Machine-learning estimates for real and hypothetical materials (not first-principles results)

## GaLi$_{2}$S$_{4}$Tl (Imm2)
ML-DFT-r2SCAN results
G: 17.9 GPa

## CoPt$_{7}$Sn$_{4}$Sr$_{3}$ (P6$_{3}$mc)
ML-DFT-r2SCAN results
G: 33.0 GPa